Rough figures, taken from calculations and perturbed at random.

Note on Bi in place of Ge or Si at the interface of Si0.5Ge0.5 on Si(110) (1.19×10¹⁴ per cm²) (remark: the alloy is an ordered stand-in): segregation energy (from the interior of Si) with approximate HSE06 hybrid DFT is about 0.10 eV.
The short answer is that the approximate r2SCAN meta-GGA segregation energy (from the interior of Si0.75Ge0.25) for Mg_Ge or Mg_Si at the Si0.75Ge0.25/Si(001) interface (0.84×10¹⁴ cm⁻²) (remark: the alloy is an ordered stand-in) is 0.00 eV.
The table lists the approximate r2SCAN meta-GGA segregation energy (from the interior of Si0.5Ge0.5) for B_Ge or B_Si at the Si0.5Ge0.5/Si(001) interface (1.69×10¹⁴ cm⁻²) (remark: the alloy is an ordered stand-in) as 0.11 eV.
The approximate HSE06 hybrid DFT number for the segregation energy (from the interior of Si0.25Ge0.75) of the Na interstitial at the interface between the Ge layer and the underlying Si0.25Ge0.75(001) (1.59×10¹⁴ cm⁻²) (remark: the alloy is an ordered stand-in) is about 0.11 eV.
Density functional theory with approximate r2SCAN meta-GGA puts the segregation energy (from the interior of Si0.5Ge0.5) for H as an interstitial at the interface of Si0.5Ge0.5 on Si(111) (1.95×10¹⁴ per cm²) (remark: the alloy is an ordered stand-in) at about -0.1 eV.
For reference, the approximate HSE06 hybrid DFT segregation energy (from the interior of In0.5Al0.5As) for an interfacial Mn impurity occupying the Al, Ga or In site in the In0.5Al0.5As-on-In0.5Ga0.5As(001) heterostructure (1.44×10¹⁴ cm⁻²) is about -0.1 eV.
When bismuth substituted for nitrogen at the interface of AlN grown on GaN(0001) (0.71×10¹⁴ cm⁻²) is treated with approximate r2SCAN meta-GGA, the segregation energy (from the interior of AlN) is about -1.80 eV.
